## C₁₀H₂₂MnN₄Pd₁₆P₄ (space group P1̄)
ML-r²SCAN+U+rVV10 results
spacing of the two lowest conduction bands in the spin channel of the CBM: 0.17 eV

## MnZnCdBr₆ (space group P3̄1m)
ML-r²SCAN+U+rVV10 shifted to the HSE06 gap results
refractive index for 589 nm light polarised normal to the c axis: 2.07

## In₂RhGe₂ (space group P4/mbm)
ML-DFT-r2SCAN results
volume-normalised absorption cross-section of a small spherical particle in water over 700–1350 nm: 3.61 μm²/μm³

## Sc₂H₆BaN₈O₄ (space group C2/c), neutral oxygen vacancy, O-rich
ML-r²SCAN+rVV10 results
E_f (unrelaxed): 5.7 eV